Estimated by a model fitted to DFT

[ML-r2SCAN+rVV10] P63/mmc Ru(10-11) deposited on Pna21 MgSiN2(010) (remark: this method failed a lab check: work of separation): W_sep = 2.5 J m⁻²
[ML-r2SCAN+rVV10] F-43m GaP(110) on R-3c LaAlO3(01-12): W_sep = 0.8 J m⁻²